At the ML-r²SCAN level, largely disordered Al₃Pt on an amorphous HfO₂ substrate, interfacial oxygen 2 nm⁻² (remark: a learned potential made the glass) shows an ideal work of separation with unrelaxed surfaces of 3.00 J/m^2.
At the ML-r²SCAN level, largely disordered HfRu on an amorphous ZrO₂ substrate (remark: a learned potential made the glass) shows an ideal work of separation with unrelaxed surfaces of 4.33 J/m^2.